ML-r2SCAN gives Mg4MnGe11S19 in P-43m (temp. 300 K) a heat-carrier mean free path (median) of 58 nm. ML-r2SCAN+SOC predicts that KIBr in I4/mmm has a conduction band spin splitting parameter αc of 0.0000 eV Å. ML-r2SCANh predicts that BaZn7In16Ge3O36 in Pmna has an estimated Eg (with SOC) of 1.02 eV. ML-r2SCAN+U gives NiCoBr4 in P1 a spacing between the uppermost valence band and the next one of like spin of 0.015 eV. ML-r2SCAN+rVV10 gives BaB2Se6 in C2/m a splitting of the top two valence bands of 0.449 eV. ML-r2SCAN predicts that Hf8Ga3Cu15HgPt5 in P3m1 has an interband imaginary permittivity ε″ at 0.75 eV of 41.7. ML-r2SCAN gives PuNa2As2 in Pca2_1 (temp. 300 K) a phonon frequency below which 90% of the heat is carried of 89 cm-1. ML-r2SCAN+rVV10 predicts that Hf10H8MnN6O4S2 in P-1 has a highest LO phonon frequency at Γ of 1877 cm-1. ML-r2SCAN gives SmMn3Al4O12 in Im-3 (remark: 4f moments left out) a site magnetic moment (max.) of 3.34 μ_B. ML-r2SCAN+U predicts that Ti30Se26S13 in C2/c has a highest plasma frequency ωp in any direction of 1.86 eV. ML-r2SCAN+rVV10 and r2SCAN gives CaCd2ZnSe4 in I-4 a maximum g33 over all directions of 121 mV m/N. ML-r2SCAN shifted to the HSE06 gap gives GdTe3(OH)6I3 in P-3m1 a birefringence at 589 nm of 0.154. ML-r2SCAN predicts that La8Au2Sb in Imm2 has a N(EF) with SOC of 0.96 per eV per atom. ML-r2SCAN+rVV10, against HSE06's band edges predicts that vanadium at the selenium position in BiW2Se3SBr2Cl in C2 has a trap depth of the deepest defect level, relative to the nearest band edge of 0.55 eV. ML-r2SCAN predicts that Y4CoAl in C2/c has a Young's modulus of 59 GPa. ML-r2SCAN gives CaSmCdNbO6 in P1 a phonon free energy Fph(200 K) of 44.7 meV atom⁻¹.